The numbers that follow are not calculations or measurements: all are machine-learned estimates of what the specified method would give. Some random noise has been added.

The value we adopt for the ML-predicted r2SCAN relaxed film-substrate work of separation of In(101) bonded to ZrC(110) (rock salt structure) with H at a dose of 1.1e15 cm^-2 in between (remark: not checked against measurements) is 0.5 J/m².
[ML-predicted HSE06] The pair binding energy for a pair of adjacent defects in crystalline InGaZnO4, with Ga and Zn ordered in rows comprising a single Ge atom replacing Zn and a single Al interstitial (remark: all defects neutral) is about -0.8 eV.
The predicted pairwise binding energy for Cd substituting for Si and Pt substituting for Si on neighbouring sites in SiGe (F-43m) (remark: all defects neutral), using ML-predicted HSE06, is 0.4 eV.
If you need the relaxed adhesion energy (work per area to split the interface, minimized over which surface keeps the impurity) for Pt3Sn(111) on fluorite-type CaF2(111) with 7.9 Cl atoms per square nanometre where the two meet (remark: this method failed a lab check: a work of adhesion's change between two substrates), ML-predicted r2SCAN+rVV10 gives 0.3 J/m².
Applied to one Zn atom in an interstitial position directly beside substitutional Be on the Ge site in germanium, ML-predicted HSE06 gives the pair binding energy (neutral charge states, negative if unbound) as 2.1 eV.
As for Zn(0001) on molybdenum disilicide-type MoSi2(110) with Cr at a coverage of 0.62 ML trapped beneath the film (remark: not checked against measurements), the impurity-modified work of separation with ML-predicted r2SCAN comes out at 3.2 J/m².
The short answer is that the ML-predicted HSE06 defect binding energy (pair and separate parts all uncharged, positive means bound) for a defect pair in HfO2 (P21/c) with Co occupying one Hf site next to the Ta interstitial is 7.67 eV.
Turning to a layer of Ni(001) on a substrate of SrO-ended cubic perovskite-type SrTiO3(001) with an amount of Ti equivalent to 0.15 ML sandwiched between them (remark: not checked against measurements), the ML-predicted r2SCAN relaxed separation work (lower of the values for leaving the impurity on the film or on the substrate) amounts to about 1.1 J/m².
Method: ML-predicted r2SCAN; property: relaxed interfacial work of separation; structure: the interface between Ca(111) and C-ended WC(0001) (tungsten carbide structure) containing B impurities at 4.2e14 cm⁻² (remark: not checked against measurements); value: 3.50 J/m2.
Density functional theory with ML-predicted HSE06 puts the binding energy (energy released when two neutral defects form a neutral pair) for an interstitial Mo atom adjacent to the Co_Cd substitutional defect in zinc-blende CdTe at 2.3 eV.
Going by ML-predicted HSE06, the binding energy (separated minus paired, all defects neutral) for the V_O defect and one Mo atom in place of a host Ti atom on neighbouring sites in SrTiO3 should be about 1.4 eV.
Next is an extra F atom between lattice sites held at a complex of one vacancy and three N on adjoining lattice sites in germanium, where ML-predicted HSE06 puts the interstitial trapping energy (energy before capture minus energy after, neutral charge states throughout) at about 2.34 eV.
Note that the ML-predicted r2SCAN work of separation for delafossite-type PdCoO2(01-12) covered first with 7.0 O atoms per square nanometre and then with Rh(001) (remark: not checked against measurements) is about 1.7 J/m².
For a system consisting of S on the O sublattice with H at an interstitial site as its nearest neighbour in rutile GeO2, the ML-predicted HSE06 pair binding strength (energy by which the neutral pair lies below its separate neutral constituents) is -0.3 eV.
ML-predicted r2SCAN | substitutional Sn on the Si site at the boundary between Si(110) and a film of CaGe (remark: an idealized interface) | interfacial dopant segregation energy | -0.4 eV
The value we adopt for the ML-predicted r2SCAN interface segregation energy of a single P atom replacing Ge at the interface of Ge(110) with an overlayer of ZrRh3 (relaxed from COD 1539035) (remark: an idealized interface) is about -1.63 eV.
When a single Zn interstitial in the first coordination shell of an interstitial Au atom in Si is treated with ML-predicted HSE06, the association energy (energy released on pairing, with all species neutral) is 1.4 eV.
